crystal  functional  n-type Schottky barrier height [eV]
Os(0001)–wurtzite-structured AlN(10−10) interface  ML-r²SCAN+rVV10 with HSE06 band edges  3.28